# Output of a DFT surrogate

[ML-r²SCAN+rVV10] C14H11O4Rb (C2/c) (remark: without LO-TO splitting): maximum zone-center phonon frequency (no LO-TO splitting) = 3276 1/cm
[ML-r²SCAN+rVV10] Tl2SiSe3 (No. 2) (remark: without LO-TO splitting): maximum zone-center phonon frequency (no LO-TO splitting) = 464 1/cm
[ML-r²SCANh] RaMg3Ti4O12 (No. 123) (remark: without LO-TO splitting): maximum zone-center phonon frequency (no LO-TO splitting) = 825 1/cm
[ML-PBEsol+U] BaZnF4 (No. 36) (remark: without LO-TO splitting): maximum zone-center phonon frequency (no LO-TO splitting) = 471 1/cm
[ML-r²SCAN] MgCrVSe4 (No. 8) (remark: without LO-TO splitting): maximum zone-center phonon frequency (no LO-TO splitting) = 309 1/cm
[ML-r²SCAN] CaHfN2 (No. 59) (remark: without LO-TO splitting): maximum zone-center phonon frequency (no LO-TO splitting) = 680 1/cm
[ML-r²SCAN] LaIr4Zn (P-6m2) (remark: without LO-TO splitting): maximum zone-center phonon frequency (no LO-TO splitting) = 256 1/cm
[ML-r²SCAN+U] PbMn2SnO8 (P-1) (remark: without LO-TO splitting): maximum zone-center phonon frequency (no LO-TO splitting) = 732 1/cm
[ML-GGA-PBEsol] GdCsO2 (No. 194) (remark: without LO-TO splitting): maximum zone-center phonon frequency (no LO-TO splitting) = 465 1/cm
[ML-r²SCAN] K3BaCu7O6 (C2/m) (remark: without LO-TO splitting): maximum zone-center phonon frequency (no LO-TO splitting) = 686 1/cm
[ML-r²SCAN] KNaTiF6 (No. 19) (remark: without LO-TO splitting): maximum zone-center phonon frequency (no LO-TO splitting) = 644 1/cm
[ML-r²SCAN] NaYFe2C4 (No. 141) (remark: without LO-TO splitting): maximum zone-center phonon frequency (no LO-TO splitting) = 1584 1/cm